Machine-learning estimates for known or invented materials:

ML-r2SCAN run on Rh2S3 [R-3c], neutral rhodium-site vacancy (VRh), Rh-rich finished: formation energy = 3.21 eV
ML-r2SCAN+rVV10 with HSE06 band edges run on rhombohedral Sr2NI(10-14)/cubic Ge(100) heterointerface finished: valence offset (film less substrate) = -1.53 eV
ML-r2SCAN run on Fe9Zn [P4/m], (210) surface finished: surface energy = 2.41 J/m2
ML-r2SCAN+rVV10 with HSE06 band edges run on Pm-3m CsCl(110) on Cm AlGa3N4(010) [wurtzite (11-20)] finished: valence offset (film less substrate) = -1.87 eV
an ML model of a dielectric-dependent hybrid with spin–orbit coupling run on KTa0.25Nb0.75O3–SrHfO3 heterointerface on a (001) GdScO3 substrate (remark: this method failed a lab check) finished: electron barrier from the first layer into the second = 2.96 eV
ML-r2SCAN+rVV10 with HSE06 band edges run on cubic Cu3TaS4(100)/rhombohedral NaInSe2(01-12) heterointerface finished: valence offset (film less substrate) = 0.90 eV
ML-r2SCAN+rVV10 run on amorphous B60P40 oxynitride with 43% N (remark: a learned potential made the glass) finished: density = 2.32 g/cm³
ML-r2SCAN run on Zr2Mg2Te [P-6m2] finished: estimated band gap = 0.00 eV
ML-r2SCAN+rVV10 run on glassy Ta0.03As0.04Se0.88S0.05 (remark: a learned potential made the glass) finished: Young's modulus = 12.3 GPa
ML-r2SCAN+rVV10 run on orthorhombic Pd7Se4(010)/hexagonal BN(0001) interface (remark: this method failed a lab check) finished: work of separation = 0.47 J/m²
ML-r2SCAN+rVV10 with HSE06 band edges run on AgMg(110)–AlPO4(10−12) (berlinite type) interface finished: electron barrier = 2.16 eV
ML-r2SCAN run on BeCo/SiGe(110) Schottky junction finished: interface energy = 0.30 J/m²
ML-r2SCAN run on MgNiTiO4 [Imma] finished: shear modulus = 75 GPa
ML-HSE06 run on La3FeAlS7 [P63] finished: electronic permittivity = 5.97
ML-RPBE run on Ba6Sr5Ag7Ge8 [R3m], (02-21) face finished: adsorption energy of O by RPBE = -1.34 eV
ML-r2SCAN+rVV10 with HSE06 band edges run on trigonal Ag2F(01-11)/cubic Bi4Si3O12(110) stack (remark: this method failed a lab check) finished: electron barrier = 2.33 eV